Properties predicted by machine learning for known or invented materials.

| crystal | theory | interfacial energy per unit area (γ_int) [J m-2] |
|---|---|---|
| InAs(001) with a MgLa overlayer | ML-r2SCAN | -2.24 |
| AlGaAs2(001) with a TaC overlayer | ML-r2SCAN | 1.29 |
| 6H-SiC(000-1) with a Ta2AlC overlayer | ML-r2SCAN | 0.50 |
| O-terminated diamond(111) with a TiRe overlayer | ML-r2SCAN | -5.66 |
| CdSe(10-10) with a MnSi overlayer | ML-r2SCAN | 2.11 |
| Ge(001) with a NiSi2 overlayer | ML-r2SCAN | 0.84 |
| AlSb(110) with a NiAs2 overlayer | ML-r2SCAN | 0.77 |
| NbNi3 on 3C-SiC(110) | ML-r2SCAN | 1.79 |
| AlSb(001) with a Ti3Sb overlayer | ML-r2SCAN | 0.58 |
| InGaAs2(001) with a Rh2Sn overlayer | ML-r2SCAN | 0.61 |
| c-BN(001) with a Nb overlayer | ML-r2SCAN | 3.11 |
| BAs(110) with a MoNi4 overlayer | ML-r2SCAN | 1.19 |
| InAlAs2(110) with an In overlayer | ML-r2SCAN | 0.35 |
| PdSn on ZnO(000-1) | ML-r2SCAN | 1.30 |
| Si(110) with a MgRh overlayer | ML-r2SCAN | -0.97 |
| O-terminated diamond(110) with a Mg2Cu overlayer | ML-r2SCAN | -1.76 |